Output of a DFT surrogate for possibly hypothetical materials.

Compound  Symmetry  Theory  Reflectance (450 nm) [%]
SrPd3AuAl  P-6m2  ML-r²SCAN  56